InHfIrO6 (P42nm), at 300 K by ML-DFT-r2SCAN → κ$_L$ (isotopically pure) 12.4 W/mK